Machine-learning estimates, not calculations

ML-predicted HSE06 predicts that an extra, interstitial Cu atom beside Al replacing a Hf atom in monoclinic HfO2 has an energy lowering upon pairing, Al_Hf(-1) + Cu_i(+1) → Al_Hf–Cu_i(0) of 1.07 eV.